Rough figures, taken from calculations and perturbed at random

When C on Ga's site next to a vacancy of Ga in wurtzite GaN (P63mc) is calculated with approximate HSE06, the pair binding energy (positive = bound) for C_Ga• + V_Ga• → (C_Ga-V_Ga)•• is 1.2 eV.